Crystal  Theory  Remark  Result
a-Sn0.4Ga0.35Zn0.25O1.575  ML-DFT-r2SCAN  a learned potential made the glass  static relative permittivity εr 13.6
film of trigonal MgBr2(0001) on tetragonal InGaP2(100) [zincblende (110)]  ML-r2SCAN+rVV10 with HSE06 band edges  -  valence band offset Ev(MgBr2) − Ev(InGaP2) -2.63 eV